Machine-learning estimates, not calculations

Formula	Symmetry	Case	Theory	Result
β-gallium(III) oxide	-	Lu dopant on a Ga site neighboring a N dopant on an O site	ML-estimated HSE06	binding energy of the complex for Fermi energy at mid-gap (> 0 is attractive) -0.43 eV
α-gallium nitride	-	Si dopant on a N site neighboring an Y dopant on a Ga site	ML-predicted HSE06	binding energy of the complex for Fermi energy at the valence band edge (> 0 is attractive) 1.07 eV
zincblende gallium arsenide	-	Cl dopant on an As site neighboring a Sn dopant on a Ga site	ML-HSE06	binding energy of the complex for Cl(As)[0] + Sn(Ga)[+] → (Cl(As)-Sn(Ga))[+] (> 0 is attractive) 0.6 eV
HfO2	Pca21	interstitial Co next to interstitial F	ML-predicted HSE06	binding energy of the complex for Co(i)[2+] + F(i)[−] → (Co(i)-F(i))[+] (> 0 is attractive) 0.6 eV
diamond cubic Si	Fd-3m	Pd on Si's site next to interstitial Mn	ML-HSE06	binding energy of the complex for Pd(Si)[0] + Mn(i)[+] → (Pd(Si)-Mn(i))[+] (> 0 is attractive) 1.29 eV
wurtzite AlN	P63mc	interstitial H next to interstitial N	estimated HSE06	binding energy of the complex for H(i)[+] + N(i)[0] → (H(i)-N(i))[+] (> 0 is attractive) 1.19 eV
HfZrO4 (HZO)	Pc, #7	Zn dopant on a Zr site neighboring a Cr interstitial, compositionally ordered alloy	ML-HSE06	binding energy of the complex for Fermi level at the host's own trapped hole's level (> 0 is attractive) 1.69 eV
2H-tungsten disulfide	P63/mmc, #194	Na dopant on a W site neighboring a Ta dopant on a W site	ML-estimated HSE06	binding energy of the complex for Fermi energy at the conduction band edge (> 0 is attractive) -1.38 eV
bixbyite In2O3	Ia-3	Ca on In's site next to F on O's site	ML-predicted HSE06	binding energy of the complex for neutral defects (> 0 is attractive) 2.72 eV
beta-silicon carbide	-	Cl dopant on a C site neighboring a vacancy on the C sublattice	estimated HSE06	binding energy of the complex for Cl(C)[2+] + V(C)[2+] → (Cl(C)-V(C))[4+] (> 0 is attractive) -0.67 eV
zincblende SiGe	-	Mg dopant on a Si site neighboring a vacancy on the Ge sublattice, compositionally ordered alloy	ML-HSE06	binding energy of the complex for Mg(Si)[2−] + V(Ge)[0] → (Mg(Si)-V(Ge))[2−] (> 0 is attractive) 1.47 eV
argutite (germania)	-	C dopant on a Ge site neighboring a vacancy on the O sublattice	estimated HSE06	binding energy of the complex for C(Ge)[0] + V(O)[0] → (C(Ge)-V(O))[0] (> 0 is attractive) 1.11 eV
zinc-blende InP	F-43m	Re on In's site next to interstitial Cr	ML-estimated HSE06	binding energy of the complex for neutral defects (> 0 is attractive) 0.69 eV
diamond-cubic germanium	Fd-3m, #227	substitutional Si impurity neighboring a Cl interstitial	ML-HSE06	binding energy of the complex for neutral defects (> 0 is attractive) 0.22 eV
α-SnO	P4/nmm	Al on Sn's site next to Zr on Sn's site	surrogate HSE06	binding energy of the complex for neutral defects (> 0 is attractive) 0.03 eV
m-zirconium dioxide	-	Ba dopant on a Zr site neighboring a H interstitial	ML-estimated HSE06	binding energy of the complex for neutral defects (> 0 is attractive) 3.84 eV
theta-Al2O3	C2/m	Ca on Al's site next to In on Al's site	ML-HSE06	binding energy of the complex for Ca(Al)[+] + In(Al)[0] → (Ca(Al)-In(Al))[+] (> 0 is attractive) 0.04 eV
InGaZnO4	P2/m	Ca on In's site next to Fe on In's site, an ordered alloy	ML-predicted HSE06	binding energy of the complex for Fermi energy at the conduction band edge (> 0 is attractive) -0.3 eV
zinc-blende GaP	F-43m	Mg on Ga's site next to a vacancy of Ga	estimated HSE06	binding energy of the complex for neutral defects (> 0 is attractive) 1.03 eV
alpha-quartz SiO2	P3221	Mg on Si's site next to Se on O's site	ML-HSE06	binding energy of the complex for Mg(Si)[0] + Se(O)[+] → (Mg(Si)-Se(O))[+] (> 0 is attractive) 5.15 eV
β-silicon nitride	P63/m, #176	vacancy on the N sublattice neighboring a Li interstitial	ML-HSE06	binding energy of the complex for V(N)[−] + Li(i)[+] → (V(N)-Li(i))[0] (> 0 is attractive) 2.04 eV